Learned estimates of DFT results (not calculations).

Calculations on trigonal Ag9Au18Ca4Rh [P-31m] with ML-r²SCAN yield an interband imaginary permittivity ε″ at 1 eV of 41.0.
Calculations on orthorhombic Ir3VY4 [Pmmm] with ML-r²SCAN yield a spin polarization P at the Fermi energy of 3 %.
Calculations on tetragonal Ir3O18TeW3Y2 [I41md] with ML-r²SCAN yield a Debye temperature of 429 K.
With ML-r²SCAN, we obtain for triclinic O12PbRh2Se4 [P1] a valence-band separation Ev1 − Ev2 of 0.162 eV.
Calculations on cubic MnPtRhTi [F-43m] with ML-r²SCAN yield a V/N of 14.8 A^3/atom.
Calculations on tetragonal CrFe4Ni5 [P4/mmm] with ML-r²SCAN yield a mean imaginary part of the interband dielectric function from 800 to 2500 nm of 38.1.
Calculations on Mg28AlZnSi2 [Amm2] with ML-r²SCAN yield an interband imaginary permittivity ε″ at 1.25 eV of 54.7.
With ML-r2SCAN+U, we obtain for CdSnF6 [R-3] (at 300 K) a median mean free path of heat-carrying phonons of 9.9 nm.
With ML-r2SCAN+U, we obtain for MgNiF6 [R-3] an electronic polarizability αe of 8.0 Å³ per formula unit.
Calculations on tetragonal GeLaNiPdSb [P4/nmm] with ML-r²SCAN yield a mass density of 8.35 g/cc.
Calculations on Ca2NiF6 [R3m] with ML-r2SCAN+U+rVV10 yield a magnetic moment of 0.011 μB per atom.
Calculations on tetragonal HfTe24Ti16Zr7 [P4bm] with ML-r²SCAN yield a stiffness coefficient c44 of 52.5 GPa.
Calculations on monoclinic HfO6Ti2 [P21/c] with ML-r2SCAN+U yield an estimated slope of the minimum direct gap vs. ln(V/V0) of -0.80 eV.
Calculations on monoclinic Al8C15Se3Sr9 [Cc] with ML-r²SCAN yield a valence-band Fröhlich constant of 2.36.
With ML-r²SCAN, we obtain for trigonal Cu3Ga4Zn2 [P3m1] a VLT (10 nm film) of 13.5 %.
Calculations on orthorhombic Ge3NiTm [Cmmm] with ML-r²SCAN yield a lowest plasma frequency ωp of 2.53 eV.
With ML-r²SCAN, we obtain for cubic AuCaCu4 [F-43m] a N(EF) with SOC of 0.403 per eV per atom.
Calculations on hexagonal Dy3Ga2Sn3 [P-62m] with ML-r²SCAN yield a largest intraband plasma frequency of 4.39 eV.
With ML-r2SCAN+U+rVV10, we obtain for cubic H3MnMo3NaO6 [P213] a separation between the lowest conduction band and the next one of the same spin of 0.00 eV.
With ML-r²SCAN, we obtain for orthorhombic FePd6Sc5 [Cmmm] a product of resistivity and mean free path of 13.1 ×10⁻¹⁶ Ω m².
With ML-r2SCAN+rVV10, we obtain for melt-quenched amorphous Sb34Se39S27 (at.%) (remark: a learned potential made the glass) a ⟨CN⟩ of 2.5.
Calculations on monoclinic ordered SrGeAs1.5P0.5 [C2] with ML-r2SCAN+rVV10 and r2SCAN yield a maximum g33 over all directions of 120 mV m/N.
Calculations on Cs2SnSe3 [C2/m] with ML-r2SCAN+rVV10 yield a largest phonon DOS gap of 58 cm⁻¹.
With ML-r²SCAN, we obtain for monoclinic Ag3BiCd2O6 [C2/m] a cohesive energy with SOC of 3.23 eV atom⁻¹.